Predictions of a model fitted to DFT for materials that may not exist:

ML-r2SCAN gives the (20-5) surface of Cs6Sc8O15 in C2/m a γ_surf of 0.54 J/m^2.